Estimated by a model fitted to DFT

LaNi₂ (110) on a Pt (100) substrate; ML-estimated r²SCAN+rVV10; work of interfacial separation: 4.45 J m⁻²
PtSi (011) on a CuGaSe₂ (103) substrate; ML-estimated r²SCAN+rVV10 (remark: this method failed a lab check: work of separation); work of interfacial separation: 1.31 J m⁻²
LaPb₃ (111) on an YSF (0001) substrate; ML-estimated r²SCAN+rVV10 (remark: this method failed a lab check: work of separation); work of interfacial separation: 0.64 J m⁻²
RuAs₂ (010) on a trigonal La₂O₃ (0001) substrate; ML-estimated r²SCAN+rVV10; work of interfacial separation: 0.67 J m⁻²
ZrAl₃ (101) on a Nb₂AlC (0001) substrate; ML-estimated r²SCAN+rVV10; work of interfacial separation: 3.92 J m⁻²
Ag (111) on a SmRh (111) substrate; ML-estimated r²SCAN+rVV10; work of interfacial separation: 2.41 J m⁻²
Ir (100) on a MgGeN₂ (010) substrate; ML-estimated r²SCAN+rVV10 (remark: this method failed a lab check: work of separation); work of interfacial separation: 3.06 J m⁻²
Pd (111) on a SrPd₂ (110) substrate; ML-estimated r²SCAN+rVV10; work of interfacial separation: 2.85 J m⁻²
NiSi (001) on a RbAlF₄ (001) substrate; ML-estimated r²SCAN+rVV10 (remark: this method failed a lab check: work of separation); work of interfacial separation: 0.22 J m⁻²
Ca₃SnO (110) on a BeS (110) substrate; ML-estimated r²SCAN+rVV10; work of interfacial separation: 0.58 J m⁻²
Fd-3m LaRu2(100) on I4/mmm Pt2Si(112); ML-estimated r²SCAN+rVV10; work of interfacial separation: 3.24 J m⁻²
V₆Si₅ (010) on a NiAs (10-10) substrate; ML-estimated r²SCAN+rVV10; work of interfacial separation: 2.74 J m⁻²
CuCl (110) on a Ba₂HfS₄ (001) substrate; ML-estimated r²SCAN+rVV10; work of interfacial separation: 0.57 J m⁻²
Zr₃AlN (010) on a GdSb (100) substrate; ML-estimated r²SCAN+rVV10; work of interfacial separation: 2.66 J m⁻²
P6/mmm BaAg5(10-10) on Pnma Ir3Si4(100); ML-estimated r²SCAN+rVV10; work of interfacial separation: 2.03 J m⁻²
Li (111) on a Tm (0001) substrate; ML-estimated r²SCAN+rVV10; work of interfacial separation: 1.53 J m⁻²